# A fitted model's guesses for real and hypothetical materials

[ML-r2SCAN meta-GGA] Fe16Ti3Zr3Ge7 (P4/mmm, #123): shear modulus G = 75 GPa